Properties predicted by machine learning for materials that may not exist

[ML-r²SCAN] N8 Nb1 Zr6 (No. 212): αV/3 at 300 K = 7 ppm/°C
[ML-r²SCAN, quasi-harmonic to first order] C1 V1 W1 (No. 156): mean linear thermal expansion coefficient at 300 K from r2SCAN = 5 ppm/°C
[ML-r²SCAN, quasi-harmonic to first order] strontium monoselenide (SrSe) (No. 225): mean linear thermal expansion coefficient at 300 K from r2SCAN = 13 ppm/°C
[ML-r²SCAN] ordered Si0.875Ge0.125 (No. 215): αV/3 at 300 K = 4 ppm/°C
[ML-r²SCAN] Al3 B4 Nb1 Ru4 (No. 59): αV/3 at 300 K = 6 ppm/°C
[ML-r²SCAN, quasi-harmonic to first order] Ba1 K2 O13 Pd3 W2 (No. 2): mean linear thermal expansion coefficient at 300 K from r2SCAN = 9 ppm/°C
[ML-r²SCAN] zinc tungsten oxide (ZnWO4) (No. 88): αV/3 at 300 K = 9 ppm/°C
[ML-r²SCAN, quasi-harmonic to first order] Fr12Am3Bi2B2O21 (P-1): mean linear thermal expansion coefficient at 300 K from r2SCAN = 18 ppm/°C
[ML-r²SCAN, quasi-harmonic to first order] Sc1 Se4 Sr1 Y1 (No. 10): mean linear thermal expansion coefficient at 300 K from r2SCAN = 12 ppm/°C
[ML-r²SCAN, quasi-harmonic to first order] Y6TeSe5 (P-4m2): mean linear thermal expansion coefficient at 300 K from r2SCAN = 13 ppm/°C
[ML-r²SCAN, quasi-harmonic to first order] CaMgSnF6 (P312): mean linear thermal expansion coefficient at 300 K from r2SCAN = 15 ppm/°C
[ML-r²SCAN, quasi-harmonic to first order] Li1 O6 V1 W1 Y1 (No. 86): mean linear thermal expansion coefficient at 300 K from r2SCAN = 9 ppm/°C
[ML-r²SCAN, quasi-harmonic to first order] Pt1 Ru1 Sc1 Sn1 (No. 119): mean linear thermal expansion coefficient at 300 K from r2SCAN = 10 ppm/°C
[ML-r²SCAN, quasi-harmonic to first order] Cl5 O1 V2 (No. 1): mean linear thermal expansion coefficient at 300 K from r2SCAN = 23 ppm/°C
[ML-r²SCAN, quasi-harmonic to first order] Ge6 Nd2 Zn3 (No. 63): mean linear thermal expansion coefficient at 300 K from r2SCAN = 15 ppm/°C
[ML-r²SCAN] Cr1 Mn5 O12 (No. 12): αV/3 at 300 K = 8 ppm/°C